Surrogate-model predictions (not simulated directly):

According to ML-DFT-r2SCAN, LaZnPtNi (F-43m) has a ħω_p of 5.20 eV.
At the ML-DFT-r2SCAN level, the AlSc7O12(21-34) surface (R-3) shows an ionization potential (IP) of 5.54 eV.
According to ML-r2SCAN with HSE06 band edges, a HfPd3/AlAs(001) Schottky contact (remark: this method failed a lab check) has an E_c − E_F at the interface of 0.92 eV.
According to ML-DFT-HSE06, NaTl2SbBr6 (R3) has a predicted bandgap energy of 3.39 eV.